Surrogate-model predictions

4H-SiC (P63mc), vacancy of Si next to interstitial Li | estimated HSE06 hybrid DFT | binding energy (positive means attraction) for (v_Si–Li_i)^{0} from v_Si^{-} + Li_i^{+} 2.43 eV
ZrN (Fm-3m), Ge migration by the vacancy mechanism, rock-salt, on N's site, paired with a vacancy of N | ML-predicted r2SCAN meta-GGA | migration barrier 4.02 eV
cubic yttrium oxide (Ia-3), (C_O–Mo_Y) defect complex | ML-predicted HSE06 hybrid DFT (remark: shallow levels aren't counted) | transition level ε(2+/+) measured from the VBM 2.83 eV
tetragonal tin monoxide, Hf interstitial migration, +2 charge state | ML-r2SCAN meta-GGA | migration barrier 1.35 eV
bixbyite indium oxide, (Ti_In–C_i) defect complex | estimated HSE06 hybrid DFT (remark: shallow levels aren't counted) | transition level ε(3+/+) measured from the VBM 2.04 eV
monoclinic ordered Hf0.5Zr0.5O2 (Pc), (P_Hf–W_Hf) defect complex, an ordered alloy | ML-HSE06 hybrid DFT | binding energy (positive means attraction) for Fermi energy at mid-gap 0.5 eV
fluorite-type calcium fluoride, Pd interstitial migration, +2 charge state | ML-estimated r2SCAN meta-GGA | migration barrier 2.1 eV
zinc-blende Si0.5Ge0.5, (Li_i–N_i) defect complex, an ordered alloy | estimated HSE06 hybrid DFT | binding energy (positive means attraction) for (Li_i–N_i)^{0} from Li_i^{+} + N_i^{-} 0.96 eV
diamond cubic Si (Fd-3m), Pd on Si's site next to interstitial Cr | estimated HSE06 hybrid DFT | binding energy (positive means attraction) for (Pd_Si–Cr_i)^{0} from Pd_Si^{-} + Cr_i^{+} 1.36 eV
alpha-alumina, (Be_i–Cu_i) defect complex | estimated HSE06 hybrid DFT | binding energy (positive means attraction) for neutral pair from neutral constituents 1.16 eV
gallium nitride, (C_Ga–Fe_i) defect complex | ML-predicted HSE06 hybrid DFT (remark: shallow levels aren't counted) | transition level ε(2+/+) measured from the VBM 2.02 eV
m-hafnium oxide, (B_Hf–Y_Hf) defect complex | ML-predicted HSE06 hybrid DFT | binding energy (positive means attraction) for Fermi level at the host's own trapped hole's level 1.15 eV